Task: estimate the ML-DFT-r2SCAN result for Sc3AsSe3 [I4/mmm, tetragonal].
Answer: bulk modulus 69 GPa

Q: What does ML-DFT-r2SCAN give for SrTiTeO6 [P312]?
A: The valence-band hole effective mass is 6.2 m0.

Task: estimate the ML-DFT-r2SCAN result for Mn3Ir on amorphous Al2O3 (remark: a learned potential made the glass; this method failed a lab check).
Answer: eWF 4.51 eV

Task: estimate the ML-r2SCAN+U result for Pr2MnTiO6 [P21/c, monoclinic] (remark: 4f levels left out).
Answer: predicted bandgap 2.25 eV

Task: estimate the ML-r2SCAN+rVV10 result for TiPtSn(110) covered by indium(101) (remark: this method failed a lab check).
Answer: ideal work of separation 1.94 J m⁻²

Task: estimate the ML-r2SCAN with HSE06 band edges result for Ca on Pb's site in Pb2(BO3)F [P321] (remark: further charges may be stable).
Answer: charge-state transition level (0/+) referenced to the VBM 0.76 eV

Task: estimate the ML-r2SCAN+rVV10 result for the (111) surface of K3Sb (tripotassium antimonide) [Fm-3m, cubic].
Answer: ionization energy 2.06 eV

Q: What does ML-DFT-r2SCAN give for Mg2VNi3Ge4 [Pmc21, orthorhombic]?
A: The modulus of rigidity (G) is 50 GPa.

Q: What does ML-DFT-r2SCAN give for the (010) surface of InGaTiO5 [Pnma, orthorhombic] (from the bulk band edges)?
A: The ionization energy is 7.94 eV.

Q: What does ML-r2SCAN+rVV10 with HSE06 band edges give for a trinickel phosphide (101) contact to cubic carbon(111), lattice match 3 (remark: this method failed a lab check)?
A: The electron barrier height is 4.42 eV.

Q: What does ML-DFT-r2SCAN give for Y2NbSi4 [Amm2, orthorhombic]?
A: The bulk modulus is 110 GPa.

Q: What does ML-r2SCAN+rVV10, quasi-harmonic to first order give for Li2MgGeS4 [Pmn21, orthorhombic]?
A: The average linear CTE at room temperature (r2SCAN) is 10.5 ×10⁻⁶ K⁻¹.

Task: estimate the ML-DFT-r2SCAN result for CoZn2Si [P42/mnm].
Answer: Drude plasma frequency 3.91 eV

Task: estimate the ML-r2SCAN+rVV10 result for SrGd2O4(001) covered by ditellurium pentoxide (100) (remark: this method failed a lab check).
Answer: ideal work of separation 1.57 J m⁻²

Q: What does ML-DFT-r2SCAN give for Ti3Ta18Nb3Hg5Cd [Cm, monoclinic]?
A: The E_f is 0.04 eV atom⁻¹.

Q: What does ML-DFT-r2SCAN give for Hf5Ru6Ga [Immm, orthorhombic]?
A: The E_f is -0.82 eV atom⁻¹.